| crystal | symmetry | case | functional | remark | result |
|---|---|---|---|---|---|
| Y2Cu3Ti5 | Ibam | (101) surface | ML-RPBE | - | E_ad of H using RPBE -1.0 eV |
| orthorhombic GaLa4LiO8 | Cmmm | (110) facet | ML-DFT-r2SCAN | - | E_surf 1.0 J/m^2 |
| amorphous Sn18In5Se77 | - | - | ML-r²SCAN+rVV10 | a learned potential made the glass | ΔE_form -0.2 eV per atom |
| ZrNb(AsO4)3 | Cmcm | - | ML-DFT-r2SCAN | - | incompressibility 82 GPa |
| amorphous Si77Al23 oxynitride with 59% N | - | - | ML-r²SCAN+rVV10 | a learned potential made the glass | modulus of elasticity in tension 188 GPa |
| monoclinic Ag3F24Ga6K2Rb | P21/m | - | ML-r²SCAN and HSE06 | - | static ε_r 8 |
| rhombohedral HfRb3S8Sc3 | R-3m | - | ML-r²SCAN+rVV10 | - | predicted band gap 1.9 eV |
| rhombohedral Ag3InLi | R-3m | Li/Ag site exchange, charge: 0 | ML-DFT-r2SCAN | - | close anti-site pair energy 0.1 eV |
| monolayer BiOBr on ZrN(100) | - | - | ML-r²SCAN+rVV10 with HSE06 band edges | this method failed a lab check | Schottky barrier height for electrons -0.9 eV |
| K(110) on GaN(10−10) (wurtzite structure) | - | - | ML-r²SCAN+rVV10 | this method failed a lab check | reversible work per unit area to separate the interface into two free surfaces 0.8 J/m^2 |
| orthorhombic BiGaS3 | Pna21 | - | ML-DFT-r2SCAN | - | formation energy from the elements -0.6 eV per atom |
| bilayer TiNbSe4 | - | - | ML-r²SCAN+rVV10 | this method failed a lab check | energy per unit area required to separate the layers 0.36 J/m^2 |
| Pbca HfO2(001) on R-3m B6O(10-11) | - | - | ML-r²SCAN+rVV10 | this method failed a lab check | work per unit area to separate the interface into two free surfaces 3.1 J/m^2 |
| orthorhombic Al4Gd3NO11Si | F222 | - | ML-r²SCAN+U and HSE06 | - | electronic contribution to the dielectric constant 3.7 |
| tetragonal Ca2FeGa4Ge2 | I4/mmm | - | ML-DFT-r2SCAN | - | bulk resistivity at room temperature 62 micro-ohm cm |
| hexagonal Ag3S3Sc | P63/m | - | ML-r²SCAN+rVV10 | - | formation energy from the elements -0.8 eV per atom |
| BaNi2Na3Sb4 | R-3m | - | ML-r²SCAN+rVV10 | - | predicted band gap 0.0 eV |
| Cs3GeTe4 | I-42m | (001) surface | ML-RPBE | - | E_ad of C using RPBE 4.4 eV |
| Zr5Ge3 on AlGaAs2(001) | - | - | ML-DFT-r2SCAN | - | interfacial energy σ 0.2 J/m^2 |
| triclinic GeO32W8Y7 | P1 | - | ML-r²SCAN+U and HSE06 | - | electronic contribution to the dielectric constant 4.7 |
| tetragonal ordered GaP0.75As0.25 | I-42m | (102) facet | ML-DFT-r2SCAN | - | E_ads(N) from r2SCAN 1.2 eV |
| tetragonal ordered In0.5Al0.5P | P-4m2 | Ga_Al center, in the growth environment that most promotes this defect | ML-r²SCAN with HSE06 band edges | further charges may be stable | E_form (E_F at midgap) 0.0 eV |
| Sb2Te3(0001)/TmN(100) | - | - | ML-r²SCAN+rVV10 with HSE06 band edges | 4f levels left out | valence band offset ΔE_v (positive if lower in TmN) -0.1 eV |
| monoclinic Ti3O5 (trititanium pentoxide) | Cm | - | ML-r²SCAN+U and HSE06 | - | static ε_r 25 |